# Approximate values from a learned model for materials that may not exist (not first-principles results)

Calculations on Hg2Ti7O16 (space group R-3) with ML-r²SCAN yield a longitudinal sound velocity vL of 6.9 km/s.